# Machine-learning estimates for known or invented materials (not simulated directly)

the BaTiO3/KNbxSb1−xO3 (x = 0.25) interface, (001) orientation, at the in-plane lattice constant of SrTiO3 was studied in an ML model of a dielectric-dependent hybrid with spin–orbit coupling (remark: this method failed a lab check), where its CBO (KNb0.25Sb0.75O3 relative to BaTiO3) equals -0.54 eV.

the β-AlInxGa1−xO3 (x = 0.25)/β-(AlxGa1−x)2O3 (x = 0.75) interface, (−201) orientation, at the in-plane lattice constant of β-Al0.5In0.25Ga1.25O3 was studied in an ML model of a dielectric-dependent hybrid with spin–orbit coupling (remark: this method failed a lab check), where its CBO (β-Al1.5Ga0.5O3 relative to β-AlIn0.25Ga0.75O3) equals 0.52 eV.

the BaxCa1−xSnO3 (x = 0.5)/SrSnO3 interface, (001) orientation, at the in-plane lattice constant of AgTaO3 was studied in an ML model of a dielectric-dependent hybrid with spin–orbit coupling (remark: this method failed a lab check), where its CBO (SrSnO3 relative to Ba0.5Ca0.5SnO3) equals 0.27 eV.

Within an ML model of a dielectric-dependent hybrid with spin–orbit coupling, the Ba0.5Sr0.5Hf0.5Sn0.5O3/PbSnO3 interface, (001) orientation, at the in-plane lattice constant of Sr0.5Pb0.5ZrO3 (remark: this method failed a lab check) is found to have a CBO (PbSnO3 relative to Ba0.5Sr0.5Hf0.5Sn0.5O3) of -2.62 eV.

the SrHfO3/BaxCa1−xHfO3 (x = 0.5) interface, (001) orientation, at the in-plane lattice constant of K0.5Ag0.5TaO3 was studied in an ML model of a dielectric-dependent hybrid with spin–orbit coupling (remark: this method failed a lab check), where its CBO (Ba0.5Ca0.5HfO3 relative to SrHfO3) equals -0.34 eV.

the NaTaO3/BaSnO3 interface, (001) orientation, at the in-plane lattice constant of SrTiO3 was studied in an ML model of a dielectric-dependent hybrid with spin–orbit coupling (remark: this method failed a lab check), where its CBO (BaSnO3 relative to NaTaO3) equals -0.85 eV.

Ba0.5Ca0.5HfO3/NaSbO3 on SrTiO3(001) was studied in an ML model of a dielectric-dependent hybrid with spin–orbit coupling (remark: this method failed a lab check), where its CBO (NaSbO3 relative to Ba0.5Ca0.5HfO3) equals -3.17 eV.

Within an ML model of a dielectric-dependent hybrid with spin–orbit coupling, the β-Ga2O3/β-Al0.25In0.5Ga1.25O3 interface, (−201) orientation, at the in-plane lattice constant of β-Ga2O3 (remark: this method failed a lab check) is found to have a CBO (β-Al0.25In0.5Ga1.25O3 relative to β-Ga2O3) of -0.04 eV.

the LaxBi1−xScO3 (x = 0.5)/CaSnO3 interface, (001) orientation, at the in-plane lattice constant of KSbO3 was studied in an ML model of a dielectric-dependent hybrid with spin–orbit coupling (remark: this method failed a lab check), where its CBO (CaSnO3 relative to La0.5Bi0.5ScO3) equals -0.50 eV.

Within an ML model of a dielectric-dependent hybrid with spin–orbit coupling, the BaSnO3/BaxSr1−xHfO3 (x = 0.5) interface, (001) orientation, at the in-plane lattice constant of Sr0.5Pb0.5SnO3 (remark: this method failed a lab check) is found to have a CBO (Ba0.5Sr0.5HfO3 relative to BaSnO3) of 2.83 eV.

Within an ML model of a dielectric-dependent hybrid with spin–orbit coupling, the β-AlInxGa1−xO3 (x = 0.5)/β-(AlxIn1−x)2O3 (x = 0.75) interface, (001) orientation, at the in-plane lattice constant of β-Al0.5In0.5GaO3 (remark: this method failed a lab check) is found to have a CBO (β-Al1.5In0.5O3 relative to β-AlIn0.5Ga0.5O3) of 0.63 eV.

the LaxY1−xGaO3 (x = 0.5)/KNbO3 interface, (001) orientation, at the in-plane lattice constant of KTaO3 was studied in an ML model of a dielectric-dependent hybrid with spin–orbit coupling (remark: this method failed a lab check), where its CBO (KNbO3 relative to La0.5Y0.5GaO3) equals -2.57 eV.

NaNbO3/Sr0.5Pb0.5HfO3 on Ba0.5Pb0.5Zr0.25Sn0.75O3(001) was studied in an ML model of a dielectric-dependent hybrid with spin–orbit coupling (remark: this method failed a lab check), where its CBO (Sr0.5Pb0.5HfO3 relative to NaNbO3) equals 1.86 eV.

SrZr0.75Sn0.25O3/PbHfO3 on NaTaO3(001) was studied in an ML model of a dielectric-dependent hybrid with spin–orbit coupling (remark: this method failed a lab check), where its CBO (PbHfO3 relative to SrZr0.75Sn0.25O3) equals -1.95 eV.

β-Al0.25In0.25Ga1.5O3/β-Al0.75In0.5Ga0.75O3 on β-Al0.75In0.5Ga0.75O3(001) was studied in an ML model of a dielectric-dependent hybrid with spin–orbit coupling (remark: this method failed a lab check), where its CBO (β-Al0.75In0.5Ga0.75O3 relative to β-Al0.25In0.25Ga1.5O3) equals 0.09 eV.

the PbZrO3/KTaO3 interface, (001) orientation, at the in-plane lattice constant of KTa0.5Nb0.5O3 was studied in an ML model of a dielectric-dependent hybrid with spin–orbit coupling (remark: this method failed a lab check), where its CBO (KTaO3 relative to PbZrO3) equals -0.33 eV.

Within an ML model of a dielectric-dependent hybrid with spin–orbit coupling, SrZr0.75Sn0.25O3/LaScO3 on BaZrO3(001) (remark: this method failed a lab check) is found to have a CBO (LaScO3 relative to SrZr0.75Sn0.25O3) of 0.37 eV.

the β-AlGaO3/β-Al0.25In0.25Ga1.5O3 interface, (−201) orientation, at the in-plane lattice constant of β-AlIn0.5Ga0.5O3 was studied in an ML model of a dielectric-dependent hybrid with spin–orbit coupling (remark: this method failed a lab check), where its CBO (β-Al0.25In0.25Ga1.5O3 relative to β-AlGaO3) equals -0.65 eV.

the LaGaO3/BaxSr1−xGeO3 (x = 0.5) interface, (001) orientation, at the in-plane lattice constant of PbZr0.25Ge0.75O3 was studied in an ML model of a dielectric-dependent hybrid with spin–orbit coupling (remark: this method failed a lab check), where its CBO (Ba0.5Sr0.5GeO3 relative to LaGaO3) equals -3.82 eV.

Within an ML model of a dielectric-dependent hybrid with spin–orbit coupling, the LaxY1−xScO3 (x = 0.5)/YScxIn1−xO3 (x = 0.5) interface, (001) orientation, at the in-plane lattice constant of BaTiO3 (remark: this method failed a lab check) is found to have a CBO (YSc0.5In0.5O3 relative to La0.5Y0.5ScO3) of 0.06 eV.

the NaSbO3/BaxSr1−xTiO3 (x = 0.5) interface, (001) orientation, at the in-plane lattice constant of NaSbO3 was studied in an ML model of a dielectric-dependent hybrid with spin–orbit coupling (remark: this method failed a lab check), where its CBO (Ba0.5Sr0.5TiO3 relative to NaSbO3) equals 0.78 eV.

Within an ML model of a dielectric-dependent hybrid with spin–orbit coupling, the SrSnO3/KTaO3 interface, (001) orientation, at the in-plane lattice constant of LaScO3 (remark: this method failed a lab check) is found to have a CBO (KTaO3 relative to SrSnO3) of -0.12 eV.

the K0.5Ag0.5Nb0.75Sb0.25O3/KTaxNb1−xO3 (x = 0.25) interface, (001) orientation, at the in-plane lattice constant of SrTiO3 was studied in an ML model of a dielectric-dependent hybrid with spin–orbit coupling (remark: this method failed a lab check), where its CBO (KTa0.25Nb0.75O3 relative to K0.5Ag0.5Nb0.75Sb0.25O3) equals -0.06 eV.

the KxAg1−xNbO3 (x = 0.5)/NaNbO3 interface, (001) orientation, at the in-plane lattice constant of PbHf0.25Ti0.75O3 was studied in an ML model of a dielectric-dependent hybrid with spin–orbit coupling (remark: this method failed a lab check), where its CBO (NaNbO3 relative to K0.5Ag0.5NbO3) equals 0.20 eV.

SrZr0.5Hf0.5O3/SrSnO3 on SrTiO3(001) was studied in an ML model of a dielectric-dependent hybrid with spin–orbit coupling (remark: this method failed a lab check), where its CBO (SrSnO3 relative to SrZr0.5Hf0.5O3) equals -1.78 eV.

Within an ML model of a dielectric-dependent hybrid with spin–orbit coupling, the Ba0.5Sr0.5Sn0.5Ge0.5O3/KxNa1−xNbO3 (x = 0.5) interface, (001) orientation, at the in-plane lattice constant of Ba0.5Ca0.5TiO3 (remark: this method failed a lab check) is found to have a CBO (K0.5Na0.5NbO3 relative to Ba0.5Sr0.5Sn0.5Ge0.5O3) of 0.35 eV.

Within an ML model of a dielectric-dependent hybrid with spin–orbit coupling, the β-Al0.25In0.25Ga1.5O3/β-(AlxIn1−x)2O3 (x = 0.75) interface, (010) orientation, at the in-plane lattice constant of β-AlGaO3 (remark: this method failed a lab check) is found to have a CBO (β-Al1.5In0.5O3 relative to β-Al0.25In0.25Ga1.5O3) of 0.82 eV.

the CaHfO3/YGaxIn1−xO3 (x = 0.5) interface, (001) orientation, at the in-plane lattice constant of LaInO3 was studied in an ML model of a dielectric-dependent hybrid with spin–orbit coupling (remark: this method failed a lab check), where its CBO (YGa0.5In0.5O3 relative to CaHfO3) equals -1.25 eV.

Within an ML model of a dielectric-dependent hybrid with spin–orbit coupling, the KNbO3/YxBi1−xScO3 (x = 0.5) interface, (001) orientation, at the in-plane lattice constant of KTaO3 (remark: this method failed a lab check) is found to have a CBO (Y0.5Bi0.5ScO3 relative to KNbO3) of 2.08 eV.

the NaNbxSb1−xO3 (x = 0.75)/KTaxNb1−xO3 (x = 0.5) interface, (001) orientation, at the in-plane lattice constant of NaSbO3 was studied in an ML model of a dielectric-dependent hybrid with spin–orbit coupling (remark: this method failed a lab check), where its CBO (KTa0.5Nb0.5O3 relative to NaNb0.75Sb0.25O3) equals -0.30 eV.

Within an ML model of a dielectric-dependent hybrid with spin–orbit coupling, the SrGeO3/KNbO3 interface, (001) orientation, at the in-plane lattice constant of Ba0.5Sr0.5Hf0.75Ti0.25O3 (remark: this method failed a lab check) is found to have a CBO (KNbO3 relative to SrGeO3) of 0.70 eV.

Within an ML model of a dielectric-dependent hybrid with spin–orbit coupling, Sr0.5Pb0.5HfO3/SrZr0.5Hf0.5O3 on La0.5Y0.5LuO3(001) (remark: this method failed a lab check) is found to have a CBO (SrZr0.5Hf0.5O3 relative to Sr0.5Pb0.5HfO3) of 0.76 eV.